formula & symmetry & system & method & remark & result \\
\hline
bcc Rh & - & dilute Ti impurity & ML-r2SCAN meta-GGA & - & solution energy referenced to the solute's elemental chemical potential -2.80 eV \\
Ca$_2$TeO$_5$ & C2/c & - & ML-r2SCAN meta-GGA & without LO-TO splitting & top zone-centre optical mode 765 cm-1 \\